Output of a DFT surrogate for known or invented materials (not calculations).

Compound  Space group  System  Method  Result
intermetallic Pt2IrSc4  Cmmm, no. 65  -  ML-r²SCAN  predicted electronic band gap 0.00 eV
intermetallic Ta6Rh5Pt  Immm, no. 71  (010) surface  ML-r²SCAN  workfunction 4.55 eV